formula & theory & remark & electron barrier height [eV] \\
\hline
Be4B on top of 4H-SiC(0001) & ML-r²SCAN with HSE06 band edges & this method failed a lab check & 0.93 \\
Pd on top of O-terminated diamond(001) & ML-r²SCAN with HSE06 band edges & this method failed a lab check & 2.41 \\
MgRh on β-Ga2O3(-201) & ML-r²SCAN with HSE06 band edges & this method failed a lab check & 0.00 \\
Ni5Ga3 on top of CdTe(001) & ML-r²SCAN with HSE06 band edges & this method failed a lab check & 0.41 \\
Hf5Si3 on top of Si(001), with Se segregation & ML-r²SCAN with HSE06 band edges & this method failed a lab check & 0.27 \\
CuTe on top of Si(111), with C segregation & ML-r²SCAN with HSE06 band edges & this method failed a lab check & 0.46 \\
Ta2Se on top of diamond(001) & ML-r²SCAN with HSE06 band edges & this method failed a lab check & 3.99 \\
VNi2 on SiGe(001) & ML-r²SCAN with HSE06 band edges & this method failed a lab check & 0.69 \\
CrB2 on top of ZnSe(001) & ML-r²SCAN with HSE06 band edges & this method failed a lab check & 1.15 \\
V3B2 on top of α-Ga2O3(0001) & ML-r²SCAN with HSE06 band edges & this method failed a lab check & 0.09 \\
YB12 on SiGe(001) & ML-r²SCAN with HSE06 band edges & this method failed a lab check & 0.59 \\
RhPb on top of GaN(10-10) & ML-r²SCAN with HSE06 band edges & this method failed a lab check & 1.49 \\
PdSi on GaN(000-1) & ML-r²SCAN with HSE06 band edges & this method failed a lab check & 0.78 \\
ScGa2 on top of AlAs(001) & ML-r²SCAN with HSE06 band edges & this method failed a lab check & 0.59 \\
TaMoN on top of ZnO(10-10) & ML-r²SCAN with HSE06 band edges & this method failed a lab check & -0.15 \\
GdSi2 on top of F-terminated diamond(111) & ML-r²SCAN with HSE06 band edges & this method failed a lab check; 4f levels left out & 0.54 \\